{"formula": "a-SiO₂/a-HfO₂ interface with Pa–Ge oxide interlayer (cation ratio 75:25)", "xc": "ML-r²SCAN", "remark": "a learned potential made the glass; this method failed a lab check; the HfO2 is largely crystalline", "Vth change [V]": -0.207}
{"formula": "orthorhombic Ac₂CaNSn", "sg": "No. 44", "xc": "ML-r²SCAN", "predicted energy gap [eV]": 0.00}
{"formula": "monoclinic BRaS₇Tl₃Zr(100) surface", "sg": "No. 5", "xc": "ML-r²SCAN+rVV10", "E_surf [J/m^2]": 0.32}
{"formula": "tetragonal Mo₂Rh₃RuTa₆", "sg": "No. 123", "xc": "ML-r²SCAN", "shear elastic modulus [GPa]": 79}
{"formula": "orthorhombic F₇Pb₂Sc", "sg": "No. 60", "case": "O_F", "xc": "ML-r²SCAN with HSE06 band edges", "remark": "further charges may be stable", "charge-state transition level (1+/0) referenced to the VBM [eV]": 1.09}
{"formula": "triclinic I₂PdSe", "sg": "No. 2", "xc": "ML-r²SCAN+rVV10", "remark": "without LO-TO splitting", "maximum zone-center phonon frequency (no LO-TO splitting) [cm⁻¹]": 237}
{"formula": "hexagonal IrMn(101̄1) surface", "sg": "No. 187", "xc": "ML-r²SCAN", "E_surf [J/m^2]": 2.45}
{"formula": "In₀.₀₆₂₅Al₀.₉₃₇₅As₀.₃₁₂₅Sb₀.₆₈₇₅/Ga₀.₇₅Al₀.₂₅Sb heterojunction, coherently strained to (001)-oriented InP", "xc": "ML-HSE06+SOC", "remark": "this method failed a lab check", "electron barrier from In₀.₀₆₂₅Al₀.₉₃₇₅As₀.₃₁₂₅Sb₀.₆₈₇₅ into Al₀.₂₅Ga₀.₇₅Sb [eV]": 0.06}
{"formula": "BaNi2Ge2", "sg": "I4/mmm", "case": "(103) surface", "xc": "ML-RPBE", "E_ads(H) from RPBE [eV]": 0.05}
{"formula": "Fr2TiF6", "sg": "P-3m1", "case": "(10-10) surface, from the bulk band edges", "xc": "ML-HSE", "VBM depth below vacuum [eV]": 8.52}
{"formula": "rhombohedral ordered NaTa₀.₇₅Nb₀.₂₅O₃", "sg": "No. 146", "xc": "ML-r²SCAN", "CBM effective mass [m0]": 1.35}
{"formula": "Pb₀.₅Ba₀.₅ZrO₃/Pb₀.₅Sr₀.₅ZrO₃ heterojunction, coherently strained to (001)-oriented KTaO₃", "xc": "an ML model of a dielectric-dependent hybrid+SOC", "remark": "this method failed a lab check", "hole barrier from Ba₀.₅Pb₀.₅ZrO₃ into Sr₀.₅Pb₀.₅ZrO₃ [eV]": -0.21}
{"formula": "BaCaSnN", "sg": "Imm2", "case": "(010) surface", "xc": "ML-r²SCAN", "E_vac − E_F [eV]": 2.37}
{"formula": "tetragonal Nb₈PtRh₂₃", "sg": "No. 123", "xc": "ML-r²SCAN", "Drude plasma frequency [eV]": 4.59}
{"formula": "InMg electrode on HfO₂, with 2 interfacial O atoms per nm²", "xc": "ML-r²SCAN", "remark": "a learned potential made the glass; this method failed a lab check", "effective work function [eV]": 3.57}
{"formula": "monoclinic CdCl₂O₂Sr₂(112̄) surface", "sg": "No. 14", "xc": "ML-r²SCAN+rVV10", "E_surf [J/m^2]": 0.59}